an ML model of a dielectric-dependent hybrid + spin-orbit coupling predicts that LaLuO3/PbTi0.25Hf0.75O3, pseudomorphic on SrTiO3(001) (remark: this method failed a lab check) has a VBO (LaLuO3 relative to PbHf0.75Ti0.25O3) of -0.35 eV.
an ML model of a dielectric-dependent hybrid + spin-orbit coupling predicts that BaSnO3/LaLuO3, pseudomorphic on PbSnO3(001) (remark: this method failed a lab check) has a VBO (BaSnO3 relative to LaLuO3) of -1.00 eV.
an ML model of a dielectric-dependent hybrid + spin-orbit coupling predicts that β-Al0.25In0.25Ga1.5O3/β-AlIn0.25Ga0.75O3 on β-Ga2O3(001) (remark: this method failed a lab check) has a VBO (β-Al0.25In0.25Ga1.5O3 relative to β-AlIn0.25Ga0.75O3) of 0.15 eV.
an ML model of a dielectric-dependent hybrid + spin-orbit coupling gives Pb0.5Ba0.5TiO3/LaLu0.25Sc0.75O3, pseudomorphic on BaSnO3(001) (remark: this method failed a lab check) a VBO (Ba0.5Pb0.5TiO3 relative to LaSc0.75Lu0.25O3) of 0.52 eV.
an ML model of a dielectric-dependent hybrid + spin-orbit coupling predicts that SrSnO3/YLuO3, pseudomorphic on BaTiO3(001) (remark: this method failed a lab check) has a VBO (SrSnO3 relative to YLuO3) of -1.24 eV.
an ML model of a dielectric-dependent hybrid + spin-orbit coupling predicts that BaTi0.75Hf0.25O3/PbSn0.25Zr0.75O3, pseudomorphic on CaZrO3(001) (remark: this method failed a lab check) has a VBO (BaHf0.25Ti0.75O3 relative to PbZr0.75Sn0.25O3) of -0.74 eV.
an ML model of a dielectric-dependent hybrid + spin-orbit coupling predicts that β-Ga0.75Al1.25O3/β-Al1.25In0.25Ga0.5O3, pseudomorphic on β-Al0.75In0.5Ga0.75O3(001) (remark: this method failed a lab check) has a VBO (β-Al1.25Ga0.75O3 relative to β-Al1.25In0.25Ga0.5O3) of 0.05 eV.
an ML model of a dielectric-dependent hybrid + spin-orbit coupling gives PbTiO3/Pb0.5Ba0.5ZrO3, pseudomorphic on SrGeO3(001) (remark: this method failed a lab check) a VBO (PbTiO3 relative to Ba0.5Pb0.5ZrO3) of 0.40 eV.
an ML model of a dielectric-dependent hybrid + spin-orbit coupling gives PbSnO3/CaSnO3 on PbHfO3(001) (remark: this method failed a lab check) a VBO (PbSnO3 relative to CaSnO3) of 1.21 eV.
an ML model of a dielectric-dependent hybrid + spin-orbit coupling predicts that β-Al0.25In0.5Ga1.25O3/β-Ga2O3, pseudomorphic on β-Ga2O3(−201) (remark: this method failed a lab check) has a VBO (β-Al0.25In0.5Ga1.25O3 relative to β-Ga2O3) of 0.37 eV.
an ML model of a dielectric-dependent hybrid + spin-orbit coupling predicts that LaIn0.75Sc0.25O3/LaScO3, pseudomorphic on Sr0.5Pb0.5Hf0.25Ti0.75O3(001) (remark: this method failed a lab check) has a VBO (LaSc0.25In0.75O3 relative to LaScO3) of 0.17 eV.
an ML model of a dielectric-dependent hybrid + spin-orbit coupling predicts that NaSbO3/BaSnO3, pseudomorphic on BiScO3(001) (remark: this method failed a lab check) has a VBO (NaSbO3 relative to BaSnO3) of 0.07 eV.
an ML model of a dielectric-dependent hybrid + spin-orbit coupling gives CaSnO3/Y0.5La0.5ScO3, pseudomorphic on AgNbO3(001) (remark: this method failed a lab check) a VBO (CaSnO3 relative to La0.5Y0.5ScO3) of -0.93 eV.
an ML model of a dielectric-dependent hybrid + spin-orbit coupling gives SrSn0.75Zr0.25O3/LaSc0.75Ga0.25O3, pseudomorphic on CaZrO3(001) (remark: this method failed a lab check) a VBO (SrZr0.25Sn0.75O3 relative to LaGa0.25Sc0.75O3) of -0.69 eV.
an ML model of a dielectric-dependent hybrid + spin-orbit coupling gives Bi0.5La0.5LuO3/Sr0.5Ba0.5TiO3, pseudomorphic on SrSnO3(001) (remark: this method failed a lab check) a VBO (La0.5Bi0.5LuO3 relative to Ba0.5Sr0.5TiO3) of 0.71 eV.
an ML model of a dielectric-dependent hybrid + spin-orbit coupling predicts that β-Al0.75In0.5Ga0.75O3/β-In0.25Al0.75GaO3, pseudomorphic on β-Ga2O3(010) (remark: this method failed a lab check) has a VBO (β-Al0.75In0.5Ga0.75O3 relative to β-Al0.75In0.25GaO3) of 0.03 eV.
an ML model of a dielectric-dependent hybrid + spin-orbit coupling gives β-Al0.25In0.5Ga1.25O3/β-Al1.25In0.5Ga0.25O3, pseudomorphic on β-Al0.5Ga1.5O3(001) (remark: this method failed a lab check) a VBO (β-Al0.25In0.5Ga1.25O3 relative to β-Al1.25In0.5Ga0.25O3) of 0.31 eV.
an ML model of a dielectric-dependent hybrid + spin-orbit coupling gives LaLuO3/Sr0.5Pb0.5ZrO3 on KNbO3(001) (remark: this method failed a lab check) a VBO (LaLuO3 relative to Sr0.5Pb0.5ZrO3) of -0.38 eV.
an ML model of a dielectric-dependent hybrid + spin-orbit coupling predicts that β-AlGa0.5In0.5O3/β-Al1.5In0.25Ga0.25O3, pseudomorphic on β-Al0.75Ga1.25O3(001) (remark: this method failed a lab check) has a VBO (β-AlIn0.5Ga0.5O3 relative to β-Al1.5In0.25Ga0.25O3) of 0.39 eV.
an ML model of a dielectric-dependent hybrid + spin-orbit coupling gives Ag0.5K0.5NbO3/Pb0.5Sr0.5TiO3, pseudomorphic on La0.5Bi0.5ScO3(001) (remark: this method failed a lab check) a VBO (K0.5Ag0.5NbO3 relative to Sr0.5Pb0.5TiO3) of -0.53 eV.
an ML model of a dielectric-dependent hybrid + spin-orbit coupling gives β-Ga0.75Al1.25O3/β-Al0.25In0.5Ga1.25O3, pseudomorphic on β-Al1.5In0.5O3(010) (remark: this method failed a lab check) a VBO (β-Al1.25Ga0.75O3 relative to β-Al0.25In0.5Ga1.25O3) of -0.23 eV.
an ML model of a dielectric-dependent hybrid + spin-orbit coupling gives β-Ga1.25Al0.75O3/β-AlGa0.5In0.5O3, pseudomorphic on β-Al0.75Ga1.25O3(010) (remark: this method failed a lab check) a VBO (β-Al0.75Ga1.25O3 relative to β-AlIn0.5Ga0.5O3) of 0.01 eV.
an ML model of a dielectric-dependent hybrid + spin-orbit coupling gives β-Al0.75In0.5Ga0.75O3/β-Ga1.75Al0.25O3, pseudomorphic on β-Al0.5In0.25Ga1.25O3(010) (remark: this method failed a lab check) a VBO (β-Al0.75In0.5Ga0.75O3 relative to β-Al0.25Ga1.75O3) of 0.00 eV.
an ML model of a dielectric-dependent hybrid + spin-orbit coupling gives BiLuO3/SrSnO3, pseudomorphic on LaScO3(001) (remark: this method failed a lab check) a VBO (BiLuO3 relative to SrSnO3) of 1.65 eV.
an ML model of a dielectric-dependent hybrid + spin-orbit coupling predicts that BaSnO3/BiLuO3, pseudomorphic on SrHf0.75Ti0.25O3(001) (remark: this method failed a lab check) has a VBO (BaSnO3 relative to BiLuO3) of -1.70 eV.
an ML model of a dielectric-dependent hybrid + spin-orbit coupling predicts that NaTaO3/CaHfO3, pseudomorphic on SrHf0.25Ti0.75O3(001) (remark: this method failed a lab check) has a VBO (NaTaO3 relative to CaHfO3) of 0.17 eV.
an ML model of a dielectric-dependent hybrid + spin-orbit coupling gives BaZrO3/Pb0.5Sr0.5HfO3, pseudomorphic on Sr0.5Pb0.5Zr0.75Sn0.25O3(001) (remark: this method failed a lab check) a VBO (BaZrO3 relative to Sr0.5Pb0.5HfO3) of -1.13 eV.
an ML model of a dielectric-dependent hybrid + spin-orbit coupling predicts that LaY0.75Al0.25O3/SrSnO3, pseudomorphic on LaSc0.25In0.75O3(001) (remark: this method failed a lab check) has a VBO (LaAl0.25Y0.75O3 relative to SrSnO3) of 0.58 eV.
an ML model of a dielectric-dependent hybrid + spin-orbit coupling predicts that SrTiO3/BiIn0.25Ga0.75O3, pseudomorphic on SrGeO3(001) (remark: this method failed a lab check) has a VBO (SrTiO3 relative to BiGa0.75In0.25O3) of -0.83 eV.
an ML model of a dielectric-dependent hybrid + spin-orbit coupling gives β-Al0.75In0.25GaO3/β-Al0.75Ga1.25O3 on β-AlGaO3(010) (remark: this method failed a lab check) a VBO (β-Al0.75In0.25GaO3 relative to β-Al0.75Ga1.25O3) of 0.04 eV.
an ML model of a dielectric-dependent hybrid + spin-orbit coupling gives CaSnO3/BaGe0.25Sn0.75O3, pseudomorphic on SrHf0.25Ti0.75O3(001) (remark: this method failed a lab check) a VBO (CaSnO3 relative to BaSn0.75Ge0.25O3) of -0.41 eV.
an ML model of a dielectric-dependent hybrid + spin-orbit coupling gives β-Al0.25In0.25Ga1.5O3/β-Al1.5Ga0.5O3 on β-Ga2O3(001) (remark: this method failed a lab check) a VBO (β-Al0.25In0.25Ga1.5O3 relative to β-Al1.5Ga0.5O3) of 0.29 eV.